{"formula": "(C₄H₄N₂)(C₆H₂O₂Br₄)", "sg": "P1̄", "xc": "ML-r²SCAN + SOC", "bandgap (r2SCAN, SOC included) [eV]": 2.60}
{"formula": "Rb₂SbF₅", "sg": "Cmcm", "xc": "ML-r²SCAN + SOC", "bandgap (r2SCAN, SOC included) [eV]": 5.33}
{"formula": "OsBr₆F₂", "sg": "P2₁/c", "xc": "ML-r²SCAN + SOC", "bandgap (r2SCAN, SOC included) [eV]": 0.58}
{"formula": "TeHI", "sg": "Ama2", "xc": "ML-r²SCAN + SOC", "bandgap (r2SCAN, SOC included) [eV]": 0.74}
{"formula": "C₁₀H₂₂S₂", "sg": "P2₁/c", "xc": "ML-r²SCAN + SOC", "bandgap (r2SCAN, SOC included) [eV]": 5.12}
{"formula": "C12H16N6O2", "sg": "C2/c", "xc": "ML-r²SCAN + SOC", "bandgap (r2SCAN, SOC included) [eV]": 3.42}
{"formula": "Na2Bi(BrO3)5", "sg": "Aem2", "xc": "ML-r²SCAN + SOC", "bandgap (r2SCAN, SOC included) [eV]": 3.53}
{"formula": "IrGe4As3", "sg": "P1", "xc": "ML-r²SCAN + SOC", "bandgap (r2SCAN, SOC included) [eV]": 0.43}
{"formula": "NaTlSe₃", "sg": "Cm", "xc": "ML-r²SCAN + SOC", "bandgap (r2SCAN, SOC included) [eV]": 0.71}
{"formula": "BaGa₂O₄", "sg": "P2₁2₁2₁", "xc": "ML-r²SCAN + SOC", "bandgap (r2SCAN, SOC included) [eV]": 3.71}
{"formula": "Hg₃CeS₂F₆", "sg": "P3̄m1", "xc": "ML-r²SCAN + SOC", "bandgap (r2SCAN, SOC included) [eV]": 2.05}
{"formula": "C₁₂F₈Br₂N₄Y", "sg": "P2₁/c", "xc": "ML-r²SCAN + SOC", "bandgap (r2SCAN, SOC included) [eV]": 1.23}